ML-r2SCAN+rVV10 predicts that BeS (110) deposited on Ca4Al6O13 (100) has a minimum distance across the interface d_min of 1.5 angstrom.
ML-r2SCAN+rVV10 predicts that Cr3C (001) deposited on La2Zr2O7 (110) has a minimum distance across the interface d_min of 1.9 angstrom.
ML-r2SCAN+rVV10 gives CaS (100) deposited on PbSe (100) a minimum distance across the interface d_min of 3.0 angstrom.
ML-r2SCAN+rVV10 gives Al (111) deposited on Ba2ZnN2 (110) a minimum distance across the interface d_min of 1.9 angstrom.
ML-r2SCAN+rVV10 gives Co2MnSi (111) deposited on CaCrO4 (110) a minimum distance across the interface d_min of 1.8 angstrom.
ML-r2SCAN+rVV10 predicts that NiSi3P4 (102) deposited on cubic LaAlO3 (110) has a minimum distance across the interface d_min of 1.7 angstrom.
ML-r2SCAN+rVV10 predicts that Ti3O (10-11) deposited on BaSi2O5 (100) has a minimum distance across the interface d_min of 2.0 angstrom.
ML-r2SCAN+rVV10 predicts that P21/m HfS3(001) on F-43m AlSb(100) has a minimum distance across the interface d_min of 2.3 angstrom.
ML-r2SCAN+rVV10 predicts that Mo5Si3 (110) deposited on PtS (110) has a minimum distance across the interface d_min of 2.3 angstrom.
ML-r2SCAN+rVV10 gives NbRh3 (110) deposited on SiO2 (001) (P41212) a minimum distance across the interface d_min of 2.0 angstrom.
ML-r2SCAN+rVV10 predicts that Ca (111) deposited on NiSb (0001), coincidence cell 4 has a minimum distance across the interface d_min of 2.7 angstrom.
ML-r2SCAN+rVV10 predicts that B13C2 (01-12) deposited on Cs2S (001), coincidence cell 2 has a minimum distance across the interface d_min of 1.9 angstrom.
ML-r2SCAN+rVV10 gives hexagonal Si3N4 (0001) deposited on hexagonal CdS (10-10) a minimum distance across the interface d_min of 2.1 angstrom.
ML-r2SCAN+rVV10 predicts that BaZnOS (110) deposited on cubic La2O3 (110) has a minimum distance across the interface d_min of 2.0 angstrom.
ML-r2SCAN+rVV10 predicts that CaGeN2 (001) deposited on K2HgO2 (001), coincidence cell 2 has a minimum distance across the interface d_min of 2.1 angstrom.
ML-r2SCAN+rVV10 gives NbC (100) deposited on Mo2N (101) a minimum distance across the interface d_min of 2.1 angstrom.